Estimates, from a fitted model

# ML-estimated thermal conductivity [W/(m K)]; ML-estimated volume per atom [Å³/atom]; ML-estimated ΔH_f [eV per atom]
Sc₀.₁Yb₁.₉Si₂O₇ = 4.5, 12.47, -3.49
Cs7CdCoI5Cl6 = 0.47, 39.7, -1.72
Ge3As4 = 5.1, 22.9, -0.07
SrAu₄O₇ = 4.4, 13.95, -0.72
RbHSe = 1.5, 27.7, -0.81
cubic ordered Ni₂Sn₀.₇₅Ge₀.₂₅ (space group No. 225) = 22, 13.22, -0.26
V₂PdO₆ = 7.4, 11.87, -1.95
trigonal Ti(CuP)₂ (space group No. 164) = 14, 14.34, -0.63
SmIr₂V₂ = 14, 17.20, -0.53
MgGeAs2 = 8, 24.3, -0.34
Sr₃GdInS₆ = 0.9, 24.3, -2.04
CeSbPt = 1.8, 24.5, -1.22
EuAgSn = 1.9, 25.7, -0.59
K2BiCl5 = 0.55, 29.6, -1.63
V₄SnSb₂ = 2.9, 17.89, -0.28
Co₀.₈₆CuSn₁.₁₄S₄ = 1.8, 18.62, -0.54
Bi2Dy3HO8 = 1.2, 14.06, -2.58
cubic Zr₃Sn₄Pd₃ (space group No. 220) = 3.7, 20.0, -0.79
Pt₀.₉Ag₀.₁O₂ = 15, 11.50, -0.53
Ba6Ca3Mg2Cd2Te13 = 0.68, 34.8, -1.56
Lu₃AlO₆ = 5.0, 12.54, -3.79
triclinic C₁₅Na₂₄N₂O₄ (space group No. 1) = 2.5, 16.13, -0.40
Y₂Se₃ = 2.6, 27.8, -2.14
cubic HHg (space group No. 225) = 13, 15.85, 0.19
Mn2CuBr6 = 1.9, 26.8, -0.96
LaFe₄Al₁₂ = 6.1, 15.48, -0.33
AgCr₀.₈₉Ge₁.₁₁S₄ = 0.75, 19.92, -0.55
PtSn₃ = 18, 22.5, -0.39
ZnSe₄W = 2.3, 24.3, -0.45
YAgSe2 = 1.0, 24.8, -1.39
NdTmBi₃ = 12, 29.6, -0.85
Pd₁₀Ni = 67, 14.48, -0.02